Estimates, from a fitted model

Columns: ML-estimated room-temperature thermal conductivity [W/m·K]; ML-estimated energy of formation [eV/atom]; ML-estimated highest Γ-point phonon frequency [THz]; ML-estimated volume per atom [Å³]; ML-estimated point of fusion [K]
Ca4LuB3O10, 2.57, -3.29, 40.0, 12.31, 1800
CdIr3S7, 8.4, -0.50, 12.5, 17.97, 1600
TaNiP, 7.3, -0.78, 13.5, 12.91, 1900
Al₂Co (space group No. 70), 29.8, -0.40, 12.4, 13.54, 1400
Rb₂TeS₄, 0.76, -0.73, 12.3, 30.5, 700
FeMnO₃, 6.5, -1.87, 19.4, 10.22, 1700
Zn₀.₉₉Be₀.₀₁Se, 10.7, -0.86, 8.64, 22.6, 1700
Cs5Ge0.92Si0.08P3, 0.59, -0.52, 12.9, 37.2, 880